Machine-learning estimates, not calculations

surrogate r2SCAN+rVV10 run on I4/mmm Rb2HgO2(001) on Pnnm RuP2(101) finished: work of separation = 0.38 J/m²
surrogate r2SCAN+rVV10 run on Pt3Sn(111)/YPO4(100) stack (remark: this method failed a lab check: a work of adhesion's change between two substrates) finished: work of separation = 0.73 J/m²
surrogate r2SCAN+rVV10 run on FeNi3(100) (Pm-3m)/GeS(100) (Pnma) interface (remark: this method failed a lab check: work of separation) finished: work of separation = 2.2 J/m²
surrogate r2SCAN+rVV10 run on Co(110) (Fm-3m)/CoSn2(100) (I4/mcm) interface finished: work of separation = 2.81 J/m²